Machine-learning estimates, not calculations

* zinc blende BN in F-43m, No. 216, interstitial Re diffusion, q=+1: ML-predicted r2SCAN meta-GGA migration barrier 2.46 eV
* ferroelectric orthorhombic HfO2, B-Re pair (B_Hf–Re_Hf): ML-estimated HSE06 hybrid DFT E_b (> 0 is attractive) for (B_Hf–Re_Hf)^{5-} formed from B_Hf^{2-} + Re_Hf^{3-} -0.07 eV
* bixbyite In2O3 in Ia-3, No. 206, N-S pair (N_O–S_O): ML-predicted HSE06 hybrid DFT (remark: shallow levels aren't counted) E(3+/+) - E_VBM 1.49 eV
* CuAu-type InGaAs2, Ca-Zn pair (Ca_In–Zn_In), alloy with ordered site occupancy: ML-HSE06 hybrid DFT E_b (> 0 is attractive) for neutral pair from neutral constituents -0.03 eV